{"formula": "CsSrNbTe2S5", "sg": "P-1", "case": "temp. 300 K", "xc": "ML-r²SCAN+rVV10", "100 × τ_4ph⁻¹/τ_total⁻¹ for heat-carrying modes": 13.4}
{"formula": "Cs2AgAuI6", "sg": "I4/mmm", "xc": "ML-r²SCAN+rVV10", "effective mass of electrons in the (001) plane [m₀]": 0.206}
{"formula": "cadmium telluride/Zn0.3125Cd0.6875Te on CdTe(001)", "xc": "ML-HSE06+SOC", "predicted bandgap of the first layer [eV]": 1.26}
{"formula": "Y2Au3Sn2", "sg": "R-3m", "xc": "ML-r2SCAN", "formation energy per atom including spin-orbit coupling [eV atom⁻¹]": -0.74}
{"formula": "Ba2PBr", "sg": "R-3m", "xc": "ML-r²SCAN+rVV10", "elastic constant C12 [GPa]": 18}
{"formula": "Ca2SnRuO6", "sg": "Fm-3m", "xc": "ML-r2SCAN", "Fermi-level DOS including spin-orbit effects [per eV per atom]": 0.187}
{"formula": "Ca2Mg3In", "sg": "Cm", "xc": "ML-r2SCAN", "ρλ [×10⁻¹⁶ Ω m²]": 20.2}
{"formula": "Co3Al5O12", "sg": "Ia-3d", "case": "temp. 300 K", "xc": "ML-r2SCAN", "100 × τ_4ph⁻¹/τ_total⁻¹ for heat-carrying modes": 6.0}